Machine-learning estimates, not calculations

## monoclinic HfO2, interstitial Na beside a Ca_Hf substitution
surrogate HSE06 results
binding energy (positive if they attract) (Ca_Hf(0) + Na_i(+1) → Ca_Hf–Na_i(+1)): 0.25 eV

## 4H-SiC, Ba_Si-Ti_C complex
estimated HSE06 results
binding energy (positive if they attract) (between neutral defects): 2.22 eV

## wurtzite GaN, complex of Nb substituting for Ga and Ge substituting for Ga at nearest-neighbour separation
estimated HSE06 results
binding energy of the complex formed via Ge_Ga(+1) + Nb_Ga(+2) → Ge_Ga–Nb_Ga(+3): -0.88 eV

## θ-Al2O3 (C2/m), Lu on Al's site next to interstitial vanadium (V, which isn't a vacancy)
estimated hybrid DFT (HSE06) results
binding energy of the complex for Fermi energy at the valence band edge (positive if bound): -0.1 eV

## HfZrO4 (Pc), Cu_Zr-Lu_Zr complex, an ordered alloy
estimated HSE06 results
pair binding energy at total charge +1: 0.88 eV